At the ML model of a learned potential level, amorphous Ge-Te-Se-Sb (26 at.% Te, 25 at.% Se and 19 at.% Sb, balance Ge) shows a density of 5.29 g/cm3.

According to an ML model of a learned potential, amorphous Te-Ge-Si (31 at.% Ge and 14 at.% Si, balance Te) has a density of 4.91 g/cm3.

According to an ML model of a learned potential, amorphous Si0.71Ta0.29O1.073N0.715 has a density of 4.32 g/cm3.

At the ML model of a learned potential level, amorphous Si-Sc-Al-O (cation ratio Si:Sc:Al = 59:32:9) shows a density of 2.68 g/cm3.

At the ML model of a learned potential level, amorphous Ge75Sr25 oxide shows a density of 3.78 g/cm3.

At the ML model of a learned potential level, amorphous As-S-Te-Ge (31 at.% S, 23 at.% Te and 11 at.% Ge, balance As) shows a density of 4.07 g/cm3.

At the ML model of a learned potential level, amorphous Ge35Si9Te36Se20 shows a density of 4.75 g/cm3.

According to an ML model of a learned potential, amorphous Pt73Sb9S18 has a density of 5.15 g/cm3.

According to an ML model of a learned potential, amorphous Se-S (38 at.% S, balance Se) has a density of 3.32 g/cm3.

At the ML model of a learned potential level, amorphous Y-Ta-Mg-Si-O (cation ratio Y:Ta:Mg:Si = 31:30:28:11) shows a density of 5.54 g/cm3.

At the ML model of a learned potential level, amorphous Si67Al17Ti16 oxide shows a density of 2.38 g/cm3.

At the ML model of a learned potential level, amorphous Se-Ge-S-Al (27 at.% Ge, 11 at.% S and 10 at.% Al, balance Se) shows a density of 3.92 g/cm3.